Within ML-r2SCAN, tetragonal Ni5MgTe (P4/mmm) is found to have a plasma energy ħω_p of 2.51 eV.
Within ML-r2SCAN, the (001) surface of Ta2NiIr (I4/mmm) is found to have an electron work function of 4.62 eV.
Within ML-r2SCAN, tetragonal PbSi2O6 (P4_32_12) is found to have a K0 of 40.5 GPa.
ScNi2/AlGaN2(10-10) was studied in ML-r2SCAN with HSE06 band edges (remark: this method failed a lab check), where its barrier height ΦBn equals 2.04 eV.
Within ML-r2SCAN+D4, a (100) slab of orthorhombic AlLaBr6 (Pnna) is found to have an ionisation energy of 7.55 eV.
Within ML-r2SCAN, IrSn2 on CdSe(000-1) is found to have an interfacial energy of 0.75 J/m².
Within ML-r2SCAN, ZrCu5/ZnO(0001) is found to have an interfacial energy of -1.33 J/m².
monoclinic Na2S2O3 (P2_1/c) was studied in ML-r2SCAN+U and HSE06, where its static relative permittivity equals 5.78.
Within ML-r2SCAN with HSE06 band edges, ScIn3 on InP(001) (remark: this method failed a lab check) is found to have a barrier height ΦBn of 0.02 eV.
Within ML-r2SCAN, the (111) surface of Hf3Sn4Bi2 (C2) is found to have a surface energy of 0.88 J/m².
Within ML-r2SCAN, largely disordered Mg on a-Al2O3 (remark: a learned potential made the glass; this method failed a lab check) is found to have a gate electrode EWF of 3.30 eV.
Cs4Pt3O3(TeO3)2 (P31m) was studied in ML-r2SCAN, where its electronic contribution to the dielectric constant from r2SCAN equals 3.93.